Surrogate-model predictions for real and hypothetical materials:

ML-r2SCAN run on Ta2Ni2LaSi (space group Cmcm) finished: ΔE_f = -0.43 eV/atom
ML-r2SCAN run on Zr4Rh2B11 (space group P-1) finished: ΔE_f = -0.81 eV/atom
ML-HSEsol run on CsRbCl3 (space group Fm-3m) finished: ΔE_f = -1.73 eV/atom
ML-r2SCAN run on Ac2InCu3Pd2 (space group Cmmm) finished: ΔE_f = -0.48 eV/atom
ML-HSE06 run on TlNa2OsO6 (space group R-3) finished: ΔE_f = -1.03 eV/atom
ML-r2SCAN run on RuTaO4 (space group Pbcn) finished: ΔE_f = -2.18 eV/atom
ML-r²SCAN+rVV10 run on C6H10HgO2 (space group P1) finished: ΔE_f = -0.26 eV/atom
ML-r²SCAN+rVV10 run on SrTaNbSe6 (space group P3) finished: ΔE_f = -1.13 eV/atom
ML-r²SCAN+rVV10 run on RbCuPuS3 (space group Cmcm) finished: ΔE_f = -1.50 eV/atom
ML-r²SCAN+rVV10 run on La6Hf9GeN13 (space group R3) finished: ΔE_f = -1.73 eV/atom
ML-r²SCAN+rVV10 run on Ba8Cd2P5H2Cl7 (space group P-1) finished: ΔE_f = -1.88 eV/atom
ML-r2SCAN run on CsNbO2F2 (space group Pc) finished: ΔE_f = -3.12 eV/atom
ML-r2SCAN run on NaGd3PaNbTe2O8 (space group P21/m) finished: ΔE_f = -3.10 eV/atom
ML-r2SCAN run on NiAg2Zn (space group P3m1) finished: ΔE_f = 0.02 eV/atom
ML-r2SCAN run on Ba2AuBi2 (space group C2/m) finished: ΔE_f = -0.94 eV/atom
ML-r2SCAN run on ScB3C3 (space group P-4m2) finished: ΔE_f = -0.27 eV/atom